CaGe/GaN(0001)
functional: ML-r2SCAN with HSE06 band edges
remark: this method failed a lab check
ΦBn: 0.63 eV

(0 2 1) TaW3 surface (Pmmn)
functional: ML-r²SCAN
surface energy γ: 3.65 J m⁻²

Na3GeTaSi3O12 (Cc)
functional: ML-r²SCAN
static dielectric constant: 10.0

Cs2Te (Pnma)
functional: ML-r2SCAN, quasi-harmonic to first order
mean linear thermal expansion coefficient at 300 K from r2SCAN: 30.1 10⁻⁶/K

Ca8Pt3Pd2 (Cmmm)
functional: ML-r²SCAN
ħω_p: 2.49 eV

β-AlGaO3–β-AlInxGa1−xO3 (x = 0.25) heterointerface, (010) orientation, at the in-plane lattice constant of β-Al0.75In0.25GaO3
functional: an ML model of a dielectric-dependent hybrid with spin–orbit coupling
remark: this method failed a lab check
ΔEc (β-AlIn0.25Ga0.75O3 relative to β-AlGaO3): -0.48 eV

InxAl1−xP (x = 0.625)–AlAs1−xPx (x = 0.5) heterointerface, (001) orientation, at the in-plane lattice constant of InP
functional: ML-HSE06 with spin–orbit coupling
remark: this method failed a lab check
ΔEc (AlAs0.5P0.5 relative to In0.625Al0.375P): -0.36 eV

SrLaScZrO6 (Pmc21)
functional: ML-r²SCAN
static dielectric constant: 32.0

Sb15Te5Se10S6 (P-6m2)
functional: ML-r2SCAN+rVV10
ħω_p: 1.46 eV

LaRe3O12 (P63/m)
functional: ML-r2SCAN+rVV10
predicted bandgap energy: 4.25 eV

HgSe (P63mc), Se_i diffusion, path: the easiest
functional: ML-r2SCAN on a learned potential's paths
diffusion energy barrier: 0.16 eV

Sr6FeNiMo4O16 (I4/m)
functional: ML-r²SCAN
E_form: -2.55 eV atom⁻¹

LiNbVMoB6 (Pnma)
functional: ML-r²SCAN
predicted bandgap energy: 0.00 eV

C32H28CaO14PbS4 (C2/m)
functional: ML-r2SCAN+rVV10
bulk modulus: 18.9 GPa

Be9CrCdC2N6 (P-4m2)
functional: ML-r²SCAN
bulk modulus: 198 GPa

(1 1 2) LiMg15Zr3Ga6Sn3 surface (P4/mmm)
functional: ML-r²SCAN
surface energy γ: 0.89 J m⁻²